Approximate values from a learned model for real and hypothetical materials (not first-principles results).

When H$_{12}$C$_6$N$_{10}$O$_3$(101) (I4/mmm) is calculated with ML-r2SCAN+rVV10, the ionization energy is 6.64 eV.

When Ta$_2$SeO$_7$(310) (Pmn2$_1$) is calculated with ML-r2SCAN, the ionization energy is 7.45 eV.

When HfBa$_3$O$_5$(111) (P4/ncc) is calculated with ML-r2SCAN, the ionization energy is 3.27 eV.

When the (0001) surface of CdIBr (P3m1) is calculated with ML-r2SCAN+rVV10, the ionization energy is 6.74 eV.

We ran ML-r2SCAN on the (210) surface of CO2 (Pnma) and found that its ionization energy is 9.30 eV.

We ran ML-r2SCAN on the (210) surface of KSrIrH6 (F-43m) and found that its ionization energy is 4.38 eV.

When the (001) surface of Cd4MgS5 (Immm) is calculated with ML-r2SCAN, the ionization energy is 5.64 eV.

We ran ML-r2SCAN+rVV10 on the (100) surface of K3SbS4 (C2) and found that its ionization energy is 5.31 eV.

When the (101) surface of C8H12Li2N2O13 (P21/m) is calculated with ML-r2SCAN+rVV10, the ionization energy is 6.28 eV.

We ran ML-r2SCAN on AcGeMoClO$_6$(10$\bar{1}$) (P2/m) and found that its ionization energy is 7.35 eV.

We ran ML-r2SCAN on the (10-14) surface of La2CoMnO6 (R-3) and found that its ionization energy is 5.25 eV.

We ran ML-r2SCAN on defect chalcopyrite zinc indium selenide(100) and found that its ionization energy is 6.04 eV.